N12H13NaO9 [P-1] was studied in ML-r2SCAN+rVV10, where its predicted smallest direct gap equals 2.63 eV.

HoTeAsSe2 [C2/m] was studied in ML-r2SCAN+rVV10 (remark: 4f levels left out), where its predicted smallest direct gap equals 0.86 eV.

SnMnF4 [P21/c] was studied in ML-HSE06 hybrid DFT, where its predicted smallest direct gap equals 4.48 eV.

Fr2TlInCl4 [C2] was studied in ML-HSE06 hybrid DFT, where its predicted smallest direct gap equals 3.59 eV.

Ba2Cu3Ge2Se2O13 [P3m1] was studied in ML-HSE06 hybrid DFT, where its predicted smallest direct gap equals 3.31 eV.

Within ML-HSE06 hybrid DFT, KCuSc2S4 [C2/c] is found to have a predicted smallest direct gap of 1.96 eV.

ZnGeGa4Se8 [P1] was studied in ML-HSE06 hybrid DFT, where its predicted smallest direct gap equals 2.40 eV.

Cs3PtSi4 [Pmmn] was studied in ML-r2SCAN meta-GGA, where its predicted smallest direct gap equals 0.84 eV.

MgGe3I8 [R-3m] was studied in ML-r2SCAN+U+rVV10, where its predicted smallest direct gap equals 2.49 eV.

Li3UO4 [I4/mmm] was studied in ML-HSE06 hybrid DFT, where its predicted smallest direct gap equals 3.86 eV.

LaMoN3 [R3m] was studied in ML-HSE06 hybrid DFT, where its predicted smallest direct gap equals 2.33 eV.

Cd3CoAlO6 [C2/c] was studied in ML-r2SCAN+U, where its predicted smallest direct gap equals 1.72 eV.

Within ML-r2SCAN meta-GGA, Ba4MnFeWSbO12 [P42mc] is found to have a predicted smallest direct gap of 0.81 eV.

Within ML-HSE06 hybrid DFT, Ta2RuPtSb2 [I-42d] is found to have a predicted smallest direct gap of 1.79 eV.

KAs3O4Br2 [Amm2] was studied in ML-HSE06 hybrid DFT, where its predicted smallest direct gap equals 3.61 eV.

Rb2Bi2(TeO3)3F2 [Cm] was studied in ML-HSE06 hybrid DFT, where its predicted smallest direct gap equals 4.11 eV.

RaMgF4 [Cmc21] was studied in ML-r2SCAN+U, where its predicted smallest direct gap equals 7.59 eV.

Within ML-r2SCAN+rVV10, Ca2HfO4 [P21/m] is found to have a predicted smallest direct gap of 4.03 eV.

Within ML-HSE06+D3, Mg2CdS3 [P-3m1] is found to have a predicted smallest direct gap of 3.33 eV.

K2LiAsO4 [C2/m] was studied in ML-HSE06 hybrid DFT, where its predicted smallest direct gap equals 6.00 eV.

Within ML-r2SCAN meta-GGA, BaHg2S2Cl2 [Cm] is found to have a predicted smallest direct gap of 2.85 eV.

SrCu2P2Se6 [P-1] was studied in ML-r2SCAN+rVV10, where its predicted smallest direct gap equals 1.36 eV.

Within ML-HSE06 hybrid DFT, KBiSnTe3 [P3m1] is found to have a predicted smallest direct gap of 1.28 eV.

Within ML-r2SCAN+rVV10, palladium disulfide [P21/c] is found to have a predicted smallest direct gap of 1.04 eV.